Surrogate-model predictions for real and hypothetical materials (not simulated directly)

formula; space group; method; elastic constant (C11) [GPa]
Ca9Zr11Nb9N29; R-3m; ML-r²SCAN; 427
MgGa2Sn; P4/mmm; ML-r²SCAN; 64
MnRhIr2; P4/mmm; ML-r²SCAN; 423
Zr2RuIn; P2/m; ML-r²SCAN; 196
Sr9Ca12Hf12TaN8; Cmmm; ML-r²SCAN; 84
Sc2Co3Ga; P63/mmc; ML-r²SCAN; 210
MoRhIr4; Cmmm; ML-r²SCAN; 580
Mn2Co2Ag6H7Cl7; C2; ML-r²SCAN+U+rVV10; 64
BaYIn2; P4/mmm; ML-r²SCAN; 47
MnIn3Rh12; P3m1; ML-r²SCAN; 318
MgCdSnO4; Imma; ML-r²SCAN; 233
Sc4AsO2; Cccm; ML-r²SCAN; 207